Surrogate-model predictions

According to estimated hybrid DFT (HSE06), W on Si's site next to interstitial Ni in 3C-SiC (F-43m) has a pairing energy (neutral defects, energy cost of separating the pair) of 0.56 eV.
At the ML-predicted DFT (r2SCAN) level, interstitial Te (Te$_{\mathrm{i}}$) diffusion in corundum Al$_2$O$_3$ (charge state +4) shows a migration barrier of 3.65 eV.